Machine-learning estimates.

In0.5Ga0.5As/Al0.9375Ga0.0625As0.75P0.25 on GaAs(001) was studied in ML-HSE06 + spin-orbit coupling (remark: this method failed a lab check), where its barrier height for holes going from In0.5Ga0.5As to Al0.9375Ga0.0625As0.75P0.25 equals 0.80 eV.

the Si1−xGex (x = 0.90625)/In0.5625Al0.4375As0.625P0.375 heterojunction on InP(001) was studied in ML-HSE06 + spin-orbit coupling (remark: this method failed a lab check), where its barrier height for holes going from Si0.09375Ge0.90625 to In0.5625Al0.4375As0.625P0.375 equals 0.97 eV.

Within ML-HSE06 + spin-orbit coupling, the InAs1−xPx (x = 0.75)/ZnxCd1−xSe (x = 0.1875) heterojunction on Zn0.625Cd0.375Se(001) (remark: this method failed a lab check) is found to have a barrier height for holes going from InAs0.25P0.75 to Zn0.1875Cd0.8125Se of 0.49 eV.

Within ML-HSE06 + spin-orbit coupling, the Ge1−xSnx (x = 0.125)/Si1−xGex (x = 0.84375) heterojunction on GaAs(001) (remark: this method failed a lab check) is found to have a barrier height for holes going from Ge0.875Sn0.125 to Si0.15625Ge0.84375 of 0.38 eV.